Surrogate-model predictions

formula, case, theory, remark, result
monoclinic HfO2, "substitutional Li on the Hf sublattice next to an extra, interstitial N atom", surrogate HSE06, shallow levels aren't counted, -2/-4 level relative to the VBM 3.72 eV
"Hf0.5Zr0.5O2 in hafnia's polar orthorhombic form, with Hf and Zr in alternate (001) planes", vacancy of Zr next to interstitial N, ML-estimated HSE06, shallow levels aren't counted, thermodynamic charge transition level (+2/+1) from the valence band 0.97 eV
silicon, extra Co atom between lattice sites as a nearest neighbour of the Co_i defect, ML-estimated HSE06, shallow levels aren't counted, location of ε(+1/0) above the valence band edge 0.77 eV
4H-SiC, Cr on Si's site next to interstitial Be, surrogate HSE06, shallow levels aren't counted, ε(+2/+1) above the valence band maximum 1.41 eV